compound, space group, functional, energy separation between the two highest valence bands [eV]
orthorhombic N2TeZr2, #71, ML-r2SCAN meta-GGA, 0.947
rhombohedral CaCr2O13Sc2Zn3, #148, ML-r2SCAN meta-GGA, 0.004
tetragonal Ag2Br4Sr, #122, ML-r²SCAN+rVV10, 0.004
monoclinic AgK2O3Tl, #14, ML-r2SCAN meta-GGA, 0.000
rhombohedral ordered K0.125Na0.875ZnCl3, #148, ML-r²SCAN+rVV10, 0.001
Sr7Ga4NiBr4O12, I-4, ML-r2SCAN meta-GGA, 0.144
orthorhombic Ac2Ge2O7, #19, ML-r2SCAN meta-GGA, 0.000
orthorhombic MgNa2Po2, #72, ML-r²SCAN+rVV10, 0.040
orthorhombic H6PdSi3, #62, ML-r2SCAN meta-GGA, 0.007
rhombohedral Cl6In2MgSr, #148, ML-r²SCAN+rVV10, 0.031
monoclinic Se2TeZn3, #9, ML-r2SCAN meta-GGA, 0.000
triclinic C26H36N2O6Cr2, #2, ML-r²SCAN+rVV10, 0.042